These calculated values have been blurred a little, so none is exact

alpha-Al2O3, H interstitial and Cl on the O sublattice side by side by approximate HSE06 → +2/0 level, VBM-referenced 5.22 eV
HfO2 (Pca21), F occupying one O site paired with the V_Hf defect at nearest-neighbour distance by approximate HSE06 (remark: F_O–v_Hf can rearrange into a lower defect) → position of the -1/-3 level above the VBM 1.65 eV
monoclinic ZrO2, single Si atom replacing Zr immediately neighbouring the Y_Zr substitutional defect by approximate HSE06 (remark: the host may rearrange around Si_Zr–Y_Zr(+1)) → thermodynamic +1/0 level above the valence band 0.82 eV